Calculated results with some random noise added

approximate DFT-HSE06 gives the complex formed by a carbon-on-silicon antisite and a phosphorus-for-silicon substitution in 3C-SiC in #216 a binding energy (positive if they attract) (Fermi level at the conduction band's bottom) of -0.35 eV.